Surrogate-model predictions

HfO2 [Pca21], P at a site normally held by Hf adjacent to Zr on the Hf sublattice / surrogate HSE06 (remark: shallow levels aren't counted) / transition level above valence band (-1/-3) 5.08 eV